Machine-learning estimates, not calculations

estimated HSE06 run on polar orthorhombic HfO2, first-neighbour pair formed by an extra H atom between lattice sites and the In-on-Hf substitution finished: binding energy evaluated at mid-gap = 0.4 eV
ML-estimated HSE06 run on 4H-SiC, B on Si's site next to F on C's site finished: binding energy (positive if they attract) (B_Si(-1) + F_C(+3) → B_Si–F_C(+2)) = 3.14 eV